Values estimated by a neural network:

Compound, Theory, Remark, Electron barrier [eV]
Ta2Se/1L-PtS2 contact, ML-r2SCAN+rVV10 with HSE06 band edges, this method failed a lab check, 0.45
Sc(10-10)/1L-phosphorene contact, ML-r2SCAN+rVV10 with HSE06 band edges, this method failed a lab check, 1.03
TiN(110)/1L-SnSe contact, ML-r2SCAN+rVV10 with HSE06 band edges, this method failed a lab check, 0.80
Sb(0001)/1L-α-In2Se3 (tetrahedral In down) contact, ML-r2SCAN+rVV10 with HSE06 band edges, this method failed a lab check, 0.42